ML-r2SCAN+rVV10 gives cubic Mg1 Sc5 Se8 (111) (F$\bar{4}$3m) a surface formation energy of 0.68 J m⁻².
ML-r2SCAN meta-GGA predicts that rhombohedral Al6 O12 W1 (0001) (R$\bar{3}$) has a surface formation energy of 1.21 J m⁻².
ML-r2SCAN meta-GGA gives the (211) surface of SrAg2GeS4 (I-42m) a surface formation energy of 0.44 J m⁻².
ML-r2SCAN meta-GGA predicts that tetragonal Si1 Zn4 (121) (I4/m) has a surface formation energy of 0.54 J m⁻².
ML-GGA-PBEsol gives tetragonal Cr3 Hf4 Mo12 Tc1 Ti4 (110) (P4mm) a surface formation energy of 2.63 J m⁻².
ML-r2SCAN+rVV10 predicts that tetragonal Ge1 Se2 (321) (I4/mcm) has a surface formation energy of 0.18 J m⁻².
ML-r2SCAN meta-GGA predicts that the (011) surface of LaY2In (Immm) has a surface formation energy of 0.99 J m⁻².
ML-r2SCAN meta-GGA predicts that trigonal B1 Nb2 (10$\bar{1}$0) (P$\bar{3}$m1) has a surface formation energy of 2.90 J m⁻².
ML-r2SCAN meta-GGA gives monoclinic As1 P1 Si1 Zn1 (010) (Cc) a surface formation energy of 0.87 J m⁻².
ML-r2SCAN meta-GGA predicts that hexagonal Na1 Sb1 Sr1 (10$\bar{1}$1) (P$\bar{6}$2m) has a surface formation energy of 0.64 J m⁻².
ML-r2SCAN meta-GGA gives orthorhombic Ba2 Gd1 Se4 (101) (Pbam) a surface formation energy of 0.42 J m⁻².
ML-r2SCAN meta-GGA predicts that cubic Cu2 Si1 (210) (Fm$\bar{3}$m) has a surface formation energy of 1.17 J m⁻².